# Approximate values from a learned model for real and hypothetical materials (not first-principles results)

1L-MoSe2 supported on TiSe2 by ML-r2SCAN+rVV10 with HSE06 band edges (remark: this method failed a lab check) → electron barrier 1.54 eV
monolayer HfS2 on Pb(111) by ML-r2SCAN+rVV10 with HSE06 band edges (remark: this method failed a lab check) → electron barrier 0.25 eV
1L-WSi2N4 supported on TiTe2 by ML-r2SCAN+rVV10 with HSE06 band edges (remark: this method failed a lab check) → electron barrier 2.00 eV
monolayer SnO on HfTe2 by ML-r2SCAN+rVV10 with HSE06 band edges (remark: this method failed a lab check) → electron barrier 2.63 eV
1L-SnO supported on Os (10-10) by ML-r2SCAN+rVV10 with HSE06 band edges (remark: this method failed a lab check) → electron barrier 1.95 eV
1L-SnO supported on Pd (100) by ML-r2SCAN+rVV10 with HSE06 band edges (remark: this method failed a lab check) → electron barrier 2.08 eV
1L-MoSSe (Se side down) supported on Hf (10-10) by ML-r2SCAN+rVV10 with HSE06 band edges (remark: this method failed a lab check) → electron barrier 0.87 eV
monolayer Bi2Te3 on IrO2(110) by ML-r2SCAN+rVV10 with HSE06 band edges (remark: this method failed a lab check) → electron barrier -0.32 eV
1L-MoTe2 supported on NbC (100) by ML-r2SCAN+rVV10 with HSE06 band edges (remark: this method failed a lab check) → electron barrier 0.25 eV
1L-SnSe2 supported on Au (111) by ML-r2SCAN+rVV10 with HSE06 band edges (remark: this method failed a lab check) → electron barrier 0.04 eV
1L-HfS2 supported on Ca2N by ML-r2SCAN+rVV10 with HSE06 band edges (remark: this method failed a lab check) → electron barrier 0.17 eV
1L-TiS3 supported on Ti3C2Cl2 by ML-r2SCAN+rVV10 with HSE06 band edges (remark: this method failed a lab check) → electron barrier 0.30 eV